Ag5ScBr8 in I-4 by ML-DFT-r2SCAN => elastic stiffness C11 30 GPa
glaserite-type K3O8TmV2 by ML-DFT-r2SCAN => elastic stiffness C11 97 GPa
Ba3Ga4In4Mg in Imm2, #44 by ML-DFT-r2SCAN => elastic stiffness C11 70 GPa
C3Ga2Ti5 in R-3m, #166 by ML-DFT-r2SCAN => elastic stiffness C11 360 GPa
SbY5 in Cmmm, #65 by ML-DFT-r2SCAN => elastic stiffness C11 76 GPa
Cr3H6NaO14S2 in R-3m, #166 by ML-r2SCAN+U => elastic stiffness C11 171 GPa
As2BiSb in Pm, #6 by ML-r2SCAN+rVV10 => elastic stiffness C11 82 GPa
Al2Ba2Rh in Immm, #71 by ML-DFT-r2SCAN => elastic stiffness C11 70 GPa
Gd12B9C18F in P63/mmc by ML-DFT-r2SCAN => elastic stiffness C11 314 GPa
IrW2 in I4/mmm, #139 by ML-DFT-r2SCAN => elastic stiffness C11 571 GPa
Cl5OPd3 in Pmn21, #31 by ML-r2SCAN+U => elastic stiffness C11 58 GPa
Ti2NbMo2 in I4/mmm by ML-DFT-r2SCAN => elastic stiffness C11 280 GPa
BiHfLiS4 in Imma, #74 by ML-DFT-r2SCAN => elastic stiffness C11 91 GPa
tau-B6Ni21Sb2 by ML-DFT-r2SCAN => elastic stiffness C11 337 GPa
antifluorite disodium oxide by ML-DFT-r2SCAN => elastic stiffness C11 101 GPa
Y3AgGa3Si2 in P-62m by ML-DFT-r2SCAN => elastic stiffness C11 120 GPa
MgS3Sr2 in P-3m1, #164 by ML-DFT-r2SCAN => elastic stiffness C11 104 GPa
Al2MoSc3 in P4/mmm, #123 by ML-DFT-r2SCAN => elastic stiffness C11 137 GPa
FeGeHfSi6Sm in P-3m1, #164 by ML-DFT-r2SCAN => elastic stiffness C11 220 GPa
CdO6PdTe in P-31c, #163 by ML-DFT-r2SCAN => elastic stiffness C11 275 GPa
MnRh4Ge3 in Pmmm by ML-DFT-r2SCAN => elastic stiffness C11 286 GPa
YMnZn11 in P-3m1 by ML-DFT-r2SCAN => elastic stiffness C11 163 GPa
CoIr18Nb4Pd in R3m, #160 by ML-DFT-r2SCAN => elastic stiffness C11 569 GPa
Ag3Ni in P-6m2, #187 by ML-DFT-r2SCAN => elastic stiffness C11 186 GPa